# Output of a DFT surrogate for known or invented materials (not simulated directly)

At the ML-r²SCAN level, a (10-11)-oriented surface of platinum selenide (Pt3Se4) (R-3m) shows a ΔE_ads(OOH) at the r²SCAN level of 3.93 eV.
At the ML-r²SCAN level, a (10-13)-oriented surface of C2STi3 (P63/mmc) shows a work function φ of 3.55 eV.
According to an ML model of a dielectric-dependent hybrid with spin–orbit coupling, the β-(AlxGa1−x)2O3 (x = 0.75)/β-Ga2O3 heterojunction (substrate: β-Al0.5Ga1.5O3(001)) (remark: this method failed a lab check) has a VBO (first layer relative to the second layer) of -0.27 eV.
At the ML-r²SCAN level, SrO-Nb2O5-ZrO2 glass (molar ratio 44.6:20.5:34.9) (remark: a learned potential made the glass) shows a total dielectric constant (electronic + ionic) of 17.6.
At the ML-r2SCAN+rVV10 level, the Na-Cu-Sn compound NaCu2Sn (P-3m1) shows a plasma frequency ωp of 5.83 eV.
According to ML-r2SCAN+rVV10, tetragonal Ba2ZrO4(001)/cubic CdTe(110) (remark: this method failed a lab check) has a work of separation of 0.39 J m⁻².
At the ML-RPBE level, a (001)-oriented surface of indium vanadium oxide (InVO3) (C2/m) shows a N adsorption energy (RPBE) of 1.20 eV.
At the ML-r²SCAN level, niobium osmium hydride (Nb2OsH2) (I4/mmm) shows a predicted band gap of 0.00 eV.